Estimates, from a fitted model

compound | ML-estimated formation enthalpy [eV/atom]
Se2GeH4O10: -1.07
Na₁.₂Tb₀.₀₅Nb₀.₉₅Br₆: -1.24
BeMoO4 (I-4): -2.30
Au₁₃Eu: -0.15
Ag₁.₉₂O₀.₇₈N₀.₂₇Br₀.₀₃: -0.04
triclinic Cu₀.₉₅PH₄Ag₀.₀₅O₅.₅ (P1̄): -1.46
Co₂RhTi: -0.39
cubic Cr₂O₄Pb (Fd3̄m): -2.01
PdSb₃: -0.28
Ag0.2Te0.8 (Pm-3m): -0.01
B₆Ge₆Ho: -0.15
orthorhombic ClN₃O₄Pr₆ (Pnma): -2.80
Ag₂F₆Pd: -1.32
C₇Co: 0.28
Bi₄Sb₂SeSnTe₉: -0.21
Cs2NaScSnI8: -1.32
Br₃N: 0.20
CaO₈Sb₆: -1.65
BaO₅PtZr: -2.53
In₃Y₅: -0.54
In₆Mn: -0.02
O₄Tm₃: -3.90
CdCo2: 0.15
SrSc4Mn7Ge6O27: -2.58